# Surrogate-model predictions for real and hypothetical materials

ML-r2SCAN and r2SCAN+rVV10 predicts that orthorhombic Ag2 Cd1 S4 Si1 (#38) has an ε(0) of 9.
ML-r2SCAN+U and HSE06 gives rhombohedral Ni2 O8 Sn3 (#166) an ε(0) of 10.
ML-r²SCAN predicts that Zn2GaSbN4 (Pm) has an ε(0) of 12.
ML-r2SCAN and r2SCAN+rVV10 gives In2Te2S (I41md) an ε(0) of 9.
ML-r²SCAN predicts that Ca2VN3 (C2/c) has an ε(0) of 19.
ML-r²SCAN gives triclinic Cs1 O3 Ta1 (#2) an ε(0) of 12.
ML-r²SCAN predicts that monoclinic Ge1 O6 Pd1 Sb1 (#15) has an ε(0) of 15.
ML-r2SCAN+U and HSE06 predicts that monoclinic Cr1 O6 Sr1 Te1 (#15) has an ε(0) of 11.
ML-PBEsol+U predicts that tetragonal Cl1 Gd1 O4 Sb2 (#123) has an ε(0) of 31.
ML-r²SCAN gives hexagonal As1 Ga1 O3 (#194) an ε(0) of 15.
ML-r2SCAN and r2SCAN+rVV10 gives monoclinic Cd1 Cs1 Po3 Y1 (#3) an ε(0) of 13.
ML-r²SCAN gives BaCeAl2N4 (Cm) an ε(0) of 23.